Surrogate-model predictions

{"formula": "rhombohedral LaAlO3", "case": "Ga on Al's site next to Ga on Al's site", "xc": "ML-estimated HSE06", "pair binding energy for a Fermi level at the valence band's top [eV]": 0.21}
{"formula": "α-quartz SiO2", "case": "Zn substituting for Si paired with an extra, interstitial O atom", "xc": "estimated HSE06", "binding energy of the complex formed via Zn_Si(-2) + O_i(-2) → Zn_Si–O_i(-4) [eV]": -2.33}
{"formula": "wurtzite GaN", "sg": "P63mc", "case": "single Fe atom replacing Ga adjacent to Te at a site normally held by N", "xc": "ML-estimated HSE06", "binding energy with pair and constituents neutral [eV]": 1.55}
{"formula": "monoclinic HfO2", "sg": "P21/c", "case": "nearest-neighbour pair of Nb substituting for Hf and Zr occupying one Hf site", "xc": "ML-HSE06", "complex binding energy for total charge 0 [eV]": 0}
{"formula": "HfZrO4", "sg": "Pc", "case": "In_Hf-Li_i pair, an ordered alloy", "xc": "surrogate HSE06", "complex binding energy, In_Hf(-1) + Li_i(+1) → In_Hf–Li_i(0) [eV]": 0.39}
{"formula": "alpha-Al2O3", "case": "La_Al-Al_i pair", "xc": "ML-estimated HSE06", "complex binding energy for total charge +3 [eV]": 0.66}
{"formula": "zinc-blende GaAs", "case": "nearest-neighbor pair of Sr replacing a Ga atom and Sn substituting for Ga", "xc": "surrogate HSE06", "binding energy (positive if they attract) (between neutral defects) [eV]": 1.53}
{"formula": "silicon", "case": "1NN complex of substitutional Pt on the Si site with a single Cr interstitial", "xc": "ML-HSE06", "defect-pair binding energy for Pt_Si(0) + Cr_i(+1) → Pt_Si–Cr_i(+1) [eV]": 0.85}
{"formula": "zinc-blende SiGe", "sg": "F-43m", "case": "1NN complex of an empty Si lattice site with a single K interstitial, an ordered alloy", "xc": "surrogate HSE06", "pair binding energy (v_Si(-2) + K_i(+1) → v_Si–K_i(-1)) [eV]": 1.33}
{"formula": "2H-aluminum nitride", "case": "complex of a Hf-on-Al substitution and vanadium at an interstitial site", "xc": "ML-predicted DFT-HSE06", "pair binding energy (positive if bound) for Hf_Al^1+ + vanadium_i^3+ -> (Hf_Al-vanadium_i)^4+ [eV]": -1.48}
{"formula": "crystalline InGaZnO4, with Ga and Zn ordered in rows", "case": "first-neighbour pair formed by W at a site normally held by In and one Mn atom in place of a host Ga atom", "xc": "surrogate HSE06", "complex binding energy with E_F at the conduction band's bottom [eV]": 0.11}
{"formula": "zinc-blende ZnTe", "case": "complex of Fe replacing a Zn atom and a S_Te substitution", "xc": "ML-HSE06", "neutral-state association energy [eV]": 0.22}
{"formula": "germanium", "case": "interstitial Mn beside a Te_Ge substitution", "xc": "estimated HSE06", "Fermi-level-dependent binding energy at the conduction band's bottom [eV]": 0.48}
{"formula": "BN", "sg": "F-43m", "case": "Mo on B's site next to interstitial O", "xc": "estimated HSE06", "binding energy with the Fermi level at the valence band's top [eV]": 0.45}
{"formula": "β-Ga2O3", "case": "Mg on Ga's site next to Mo on Ga's site", "xc": "ML-estimated HSE06", "binding energy at E_F = the host's own trapped hole's level [eV]": 0.55}
{"formula": "wurtzite ZnO", "case": "Be on Zn's site next to Se on O's site", "xc": "ML-predicted HSE06", "binding energy (positive if they attract) (Be_Zn(0) + Se_O(+2) → Be_Zn–Se_O(+2)) [eV]": 0.81}
{"formula": "baddeleyite (ZrO2)", "case": "As on Zr's site next to interstitial Ni", "xc": "ML-estimated HSE06", "binding energy with pair and constituents neutral [eV]": 1.42}
{"formula": "bulk 2H-WSe2", "case": "Mo_W-Re_W complex", "xc": "ML-HSE06", "binding energy with the Fermi level at mid-gap [eV]": -0.16}
{"formula": "4H-CSi", "case": "Si-site vanadium next to C-site In", "xc": "surrogate HSE06", "Eb (> 0 is attractive) for In_C^× + vanadium_Si^• ⇌ (In_C-vanadium_Si)^• [eV]": 1.43}
{"formula": "hafnon, HfSiO4", "case": "Mn on the Hf site next to Ti in place of one Hf atom", "xc": "ML-estimated HSE06", "binding energy for Mn_Hf(-2) + Ti_Hf(-1) → Mn_Hf–Ti_Hf(-3) [eV]": -0.43}
{"formula": "bixbyite In2O3", "sg": "Ia-3", "case": "one Zr atom in place of a host In atom in the first coordination shell of Y at a site normally held by In", "xc": "ML-HSE06", "binding energy (Fermi level at the host's own trapped hole's level) [eV]": 0.07}
{"formula": "zinc-blende GaP", "sg": "No. 216", "case": "vanadium interstitial defect complexed with substitutional Mg on the Ga site", "xc": "ML-predicted HSE06", "binding energy of the complex for Mg(Ga)⁻ + vanadiumᵢ²⁺ -> (Mg(Ga)-vanadiumᵢ)⁺ (energy cost of separating the pair) [eV]": 1.02}
{"formula": "zinc-blende ZnS", "sg": "F-43m", "case": "first-neighbour pair formed by B occupying one Zn site and Te on the S sublattice", "xc": "ML-predicted HSE06", "binding energy (positive if they attract) (Fermi level at the valence band's top) [eV]": 0.22}
{"formula": "CaF2", "sg": "Fm-3m", "case": "As on Ca's site next to W on Ca's site", "xc": "estimated HSE06", "binding energy (positive if they attract) (As_Ca(-3) + W_Ca(-1) → As_Ca–W_Ca(-4)) [eV]": 1.06}